Compound  Space group  Theory  Reflectance (dip in reflectance) [%]
Ti₂AgAs  Amm2  ML-r²SCAN  43